Estimates from a network trained on simulations for real and hypothetical materials (not calculations).

Calculations on Ge$_2$LiN$_3$ (Cmc2$_1$, No. 36) with ML-DFT-HSE06 yield a density of 4.83 g cm⁻³.

Calculations on C$_4$H$_{13}$NO$_6$P$_2$Cd (P$\bar{1}$, No. 2) with ML-DFT-r2SCAN yield a bandgap (r2SCAN, SOC not included) of 5.40 eV.

Calculations on Cu$_4$S$_4$Th (I$\bar{4}$2m, No. 121) with ML-DFT-r2SCAN yield a widest phononic band gap of 59 1/cm.

Calculations on CaMn2Si2 (I4/mmm) with ML-DFT-r2SCAN yield a stiffness coefficient c$_{66}$ of 58.0 GPa.

With ML-DFT-r2SCAN, we obtain for B$_4$Fr$_2$O$_9$Ti (C2, No. 5) an electron DOS mass m$_{de}$ of 11.2 m₀.

With ML-r2SCAN shifted to the HSE06 gap, we obtain for AlAs$_2$K$_3$ (Ibam, No. 72) a real part of the refractive index for E ∥ c at 589 nm of 3.01.

With ML-DFT-r2SCAN, we obtain for Bi$_3$Hf$_2$La$_6$Sn$_3$ (Immm, No. 71) a resistivity–mean free path product (ρλ) of 45.8 ×10⁻¹⁶ Ω m².

Calculations on the MoN$_2$OSr(1 1 2) surface (Pmc2$_1$, No. 26) (from the bulk band edges) with ML-DFT-r2SCAN yield an E$_{vac}$ − E$_{CBM}$ of 4.00 eV.